Estimates, from a fitted model

# ML-estimated modulus of compression [GPa]; ML-estimated total thermal conductivity [W/(m K)]; ML-estimated volume per atom [Å³]; ML-estimated formation enthalpy [eV/atom]
LaFe0.94Ga0.06O3 = 170 5.3 12.1 -2.86
H5Sb = 5.2 3.47 15.3 0.27
HfIn5Rh = 91 31.4 21 -0.40
CoH2SeO5 = 47.5 2.29 10.7 -1.05
CoGa2S4 (space group I-4) = 49.4 4.71 20 -0.83
NbTe3 = 45.5 8.8 27 -0.43
B2S3Ti4 = 159 13.4 13.1 -1.39
O7Zr8 = 196 10.9 12.8 -2.86
Co2O7Sb2 = 183 7.9 11.1 -1.52
Cu21Pt5Si5 = 170 41.7 12.4 -0.22
AlGe2KO6 = 83 3.65 13.0 -2.41
Mo2N0.75Sb0.25 = 272 14.1 13.2 -0.20
Y1.9Al0.1O3 = 151 6.9 14.6 -3.92
BaP2Te3 = 25.8 1.09 32 -0.69
KRu4Sb12 = 94 2.36 24 -0.25
Lu0.82Zr0.18F3.3 = 83 2.48 12.7 -4.27
HfAl2.75Zn0.25 = 111 31.0 17.0 -0.41
BiMnSe3 = 38.3 1.11 25 -0.51
NOs3 = 378 34.8 12.0 0.10
FeHf = 163 57 15.7 -0.29
IrMgP = 154 7.1 15.5 -0.70
O9Ta2Zn4 = 152 3.33 11.5 -2.42
O26P6SSn9 = 27.0 1.93 15.8 -2.06
Ta0.51BW0.49 = 339 44.5 10.6 -0.65